Surrogate-model predictions

diamond cubic Si (Fd-3m), Al on Si's site next to Au on Si's site
functional: ML-estimated HSE06
remark: shallow levels aren't counted
(+/0) thermodynamic transition level above the valence band edge: 0.13 eV

rhombohedral perovskite LaAlO3, C_{Al}–Y_{La}
functional: ML-HSE06
remark: shallow levels aren't counted
(−/2−) thermodynamic transition level above the valence band edge: 5.13 eV

cubic diamond (C), Vac_{C}–Mn_{i}
functional: ML-predicted HSE06
remark: shallow levels aren't counted
(−/2−) thermodynamic transition level above the valence band edge: 5.05 eV

monoclinic HfO2, La_{Hf}–Mn_{i}
functional: ML-HSE06
remark: shallow levels aren't counted
(2+/+) thermodynamic transition level above the valence band edge: 2.21 eV

HfZrO4 (Pc), Sc_{Zr}–Ta_{Hf}, ordered alloy phase
functional: ML-HSE06
remark: shallow levels aren't counted
(+/0) thermodynamic transition level above the valence band edge: 0.56 eV

beta-Ga2O3 (C2/m), C on O's site next to interstitial O
functional: ML-HSE06
remark: shallow levels aren't counted
(0/2−) thermodynamic transition level above the valence band edge: 3.79 eV

wurtzite GaN (P63mc), I on N's site next to interstitial Be
functional: ML-HSE06
remark: shallow levels aren't counted
(4+/2+) thermodynamic transition level above the valence band edge: 1.99 eV

zinc-blende InP (F-43m), Ga_{P}–H_{i}
functional: ML-predicted HSE06
remark: shallow levels aren't counted
(2+/+) thermodynamic transition level above the valence band edge: 0.07 eV

alpha-quartz SiO2 (P3221), Fe_{Si}–Cu_{i}
functional: ML-estimated HSE06
remark: shallow levels aren't counted
(+/0) thermodynamic transition level above the valence band edge: 2.66 eV

beta-Si3N4, La_{Si}–Vac_{Si}
functional: surrogate HSE06
remark: shallow levels aren't counted
(2−/3−) thermodynamic transition level above the valence band edge: 2.68 eV

4H-SiC (P63mc), Nb_{Si}–F_{i}
functional: ML-estimated HSE06
remark: shallow levels aren't counted
(2+/0) thermodynamic transition level above the valence band edge: 0.68 eV

anatase (TiO2), Al_{Ti}–C_{Ti}
functional: estimated HSE06
remark: shallow levels aren't counted
(2+/+) thermodynamic transition level above the valence band edge: 0.69 eV

sapphire (Al2O3), Ba_{Al}–N_{O}
functional: ML-HSE06
remark: shallow levels aren't counted
(4+/3+) thermodynamic transition level above the valence band edge: 0.51 eV

Si2N2O (Cmc21), Na_{Si}–H_{i}
functional: ML-estimated HSE06
remark: shallow levels aren't counted
(−/2−) thermodynamic transition level above the valence band edge: 2.36 eV

wurtzite AlN, As_{N}–Na_{i}
functional: ML-HSE06
remark: shallow levels aren't counted
(4+/3+) thermodynamic transition level above the valence band edge: 0.09 eV

InGaZnO4 (P2/m), Mg_{Zn}–O_{i}, ordered alloy phase
functional: ML-HSE06
remark: shallow levels aren't counted
(2+/+) thermodynamic transition level above the valence band edge: 0.18 eV